# Surrogate-model predictions for materials that may not exist

According to ML-r2SCAN, a TlTi gate electrode on a-SiO₂ (remark: a learned potential made the glass; this method failed a lab check) has an effective work function (EWF) of 3.95 eV.
According to ML-r2SCAN, an AlLu gate electrode on a-HfO₂ (remark: a learned potential made the glass; this method failed a lab check) has an effective work function (EWF) of 3.35 eV.
At the ML-r2SCAN level, a crystalline NbZrC₂ gate electrode on a-HfO₂, with 7 interfacial O atoms per nm² (remark: a learned potential made the glass; this method failed a lab check) shows an effective work function (EWF) of 3.81 eV.
At the ML-r2SCAN level, a Mo₃Ba gate electrode on a-Al₂O₃ (remark: a learned potential made the glass; this method failed a lab check) shows an effective work function (EWF) of 3.32 eV.
According to ML-r2SCAN, a crystalline RuV gate electrode on a-ZrO₂, with 2 interfacial O atoms per nm² (remark: a learned potential made the glass; this method failed a lab check) has an effective work function (EWF) of 4.14 eV.
At the ML-r2SCAN level, a Sc₃W gate electrode on a-ZrO₂ (remark: a learned potential made the glass; this method failed a lab check) shows an effective work function (EWF) of 3.58 eV.
At the ML-r2SCAN level, an Os₃Sc gate electrode on a-ZrO₂ (remark: a learned potential made the glass; this method failed a lab check) shows an effective work function (EWF) of 3.94 eV.
At the ML-r2SCAN level, a crystalline W₃TaN₄ gate electrode on a-HfO₂ (remark: a learned potential made the glass; this method failed a lab check) shows an effective work function (EWF) of 4.75 eV.